ML estimates for real and hypothetical materials (not simulated directly).

N16H19ClO3 (P-1) by ML-r2SCAN+rVV10 -> m_h 14.4 m0